Machine-learning estimates, not calculations

- α-quartz SiO2, Li_i defect with Li on the Si sublattice as its nearest neighbour: ML-HSE06 (remark: shallow levels aren't counted) transition level above valence band (+1/0) 1.13 eV
- diamond cubic Si in Fd-3m, substitutional Pt on the Si site adjacent to the Co_i defect: ML-predicted HSE06 (remark: shallow levels aren't counted) position of the 0/-1 level above the VBM 0.86 eV
- HfZrO4 in Pc, Zr on O's site next to a vacancy of Hf, an ordered alloy: ML-HSE06 (remark: shallow levels aren't counted) -3/-4 level, VBM-referenced 4.7 eV
- anatase TiO2 in I41/amd, Ba_Ti-Nb_Ti complex: ML-estimated HSE06 (remark: shallow levels aren't counted) transition level for +3/+2 relative to the VBM 0.64 eV
- rutile GeO2, nearest-neighbour pair of Mg occupying one Ge site and the Al_Ge substitutional defect: ML-estimated HSE06 (remark: shallow levels aren't counted) transition level above valence band (0/-1) 0.69 eV
- wurtzite AlN, La on Al's site next to S on N's site: estimated HSE06 (remark: shallow levels aren't counted) transition level above valence band (+1/0) 5.11 eV
- periclase (MgO), Cl at an O site next to a Ge_Mg substitution: ML-HSE06 (remark: shallow levels aren't counted) ε(+1/0) referenced to the valence band edge 5.46 eV
- zinc-blende GaAs, 1NN complex of H at an interstitial site with the Cu interstitial: ML-estimated HSE06 (remark: shallow levels aren't counted) thermodynamic +2/0 level above the valence band 0.37 eV
- rhombohedral LaAlO3 in R-3c, complex of Nb on the Al site and a Sn_Al substitution: estimated HSE06 (remark: shallow levels aren't counted) (+2/+1) level measured from the valence band maximum 4.23 eV
- β-Ga2O3, Ca_Ga substitutional defect in the first coordination shell of Lu substituting for Ga: ML-estimated HSE06 (remark: shallow levels aren't counted) 0/-1 charge-state transition energy above the VBM 0.84 eV
- α-Al2O3, one Ca atom in place of a host Al atom and an extra Fe atom between lattice sites side by side: ML-estimated HSE06 (remark: shallow levels aren't counted) +1/0 level, VBM-referenced 3.6 eV
- CaF2 in Fm-3m, 1NN complex of one N atom in place of a host F atom with the Li interstitial: ML-estimated HSE06 (remark: shallow levels aren't counted) +2/+1 charge-state transition energy above the VBM 2.45 eV
- zinc-blende SiGe, Al substituting for Si paired with a Pt_Si substitution, an ordered alloy: surrogate HSE06 (remark: shallow levels aren't counted) E(+1/0) − E_VBM 0.19 eV
- polar orthorhombic HfO2, Be_Hf-Si_Hf complex: ML-HSE06 (remark: shallow levels aren't counted) transition level above valence band (0/-2) 1.65 eV
- hexagonal La2O3 in P-3m1, F_O-Fe_i complex: ML-HSE06 (remark: shallow levels aren't counted) ε(+4/+3) above the valence band maximum 1.48 eV
- bulk 2H-MoS2, Be_Mo-V_S pair: ML-HSE06 (remark: shallow levels aren't counted) transition level above valence band (0/-1) 0.57 eV
- CuAu-I ordered InGaAs2 in P-4m2, complex of K replacing an In atom and an extra, interstitial F atom, an ordered alloy: estimated HSE06 (remark: shallow levels aren't counted) ε(-1/-2) above the valence band maximum 0.61 eV
- bixbyite In2O3, In vacancy beside La at an In site: ML-predicted HSE06 (remark: shallow levels aren't counted) ε(0/-3) referenced to the valence band edge 2.21 eV
- bixbyite Y2O3, nearest-neighbor pair of a chlorine interstitial and tin on the yttrium site: ML-estimated HSE06 (remark: shallow levels aren't counted) position of the +1/0 level above the VBM 2.33 eV
- zinc-blende ZnTe, Sc_Zn-Si_Te pair: ML-estimated HSE06 (remark: shallow levels aren't counted) E(+1/-1) − E_VBM 0.34 eV
- 4H-SiC, Si_C substitutional defect in the first coordination shell of a vacant Si site: ML-predicted HSE06 (remark: shallow levels aren't counted) -1/-2 thermodynamic level (from VBM) 2.34 eV
- monoclinic ZrO2, substitutional Al on the Zr site in the first coordination shell of a single O interstitial: ML-HSE06 (remark: shallow levels aren't counted) +2/+1 level relative to the VBM 0.58 eV
- 2H-WSe2, nearest-neighbor pair of a tungsten vacancy and lithium in place of one tungsten atom: estimated HSE06 (remark: shallow levels aren't counted) location of ε(-2/-3) above the valence band edge 1.29 eV
- zinc-blende ZnS in F-43m, extra H atom between lattice sites as a nearest neighbour of substitutional Ta on the Zn site: ML-HSE06 (remark: shallow levels aren't counted) transition level for +2/0 relative to the VBM 1.51 eV
- zircon-type ZrSiO4, Y substituting for Zr and Sc occupying one Si site on neighbouring sites: ML-HSE06 (remark: shallow levels aren't counted) ε(-1/-2) above the valence band maximum 1.13 eV
- zinc-blende ZnSe, nearest-neighbour configuration of Mn at an interstitial site and the S-on-Se substitution: ML-HSE06 (remark: shallow levels aren't counted) ε(+2/+1) − E_V 0.59 eV
- hexagonal GaN, nearest-neighbour configuration of a vacancy on the N sublattice and interstitial Li: surrogate HSE06 (remark: shallow levels aren't counted) transition level above valence band (+1/0) 2.41 eV
- fluorite CeO2, Sc_Ce-W_Ce pair: estimated HSE06 (remark: shallow levels aren't counted) transition level above valence band (0/-1) 3.2 eV
- β-Si3N4 in P63/m, Sn substituting for Si next to substitutional Zn on the Si sublattice: estimated HSE06 (remark: shallow levels aren't counted) transition level above valence band (-1/-2) 1.6 eV
- rutile SnO2 in P42/mnm, single Nb atom replacing Sn paired with the As_O substitutional defect at nearest-neighbour distance: ML-predicted HSE06 (remark: shallow levels aren't counted) +4/+2 level, VBM-referenced 1.05 eV
- orthorhombic Si2N2O, C_N-Mn_Si pair: ML-predicted HSE06 (remark: shallow levels aren't counted) thermodynamic -1/-2 level above the valence band 4.02 eV
- C in Fd-3m, Be_i-Co_i complex: estimated HSE06 (remark: shallow levels aren't counted) position of the 0/-1 level above the VBM 4.95 eV